Estimates for ideal, clean interfaces

Compound  Theory  Remark  Result
cubic HfIr3(100) grown on tetragonal TiH2(101)  ML-estimated r2SCAN+rVV10  -  work of separation per unit area 4.42 J m-2
hexagonal MoP(0001) grown on cubic YZn(111)  ML-estimated r2SCAN+rVV10  -  work of separation per unit area 3.61 J m-2
Mg(0001) bonded to SrO(001)  ML-estimated r2SCAN+rVV10  this method failed a lab check: a work of adhesion's change between two substrates  interface separation energy 0.6 J m-2
orthorhombic Pd2B(101) grown on hexagonal Sc5Si3(10-10)  ML-estimated r2SCAN+rVV10  -  work of separation per unit area 3.4 J m-2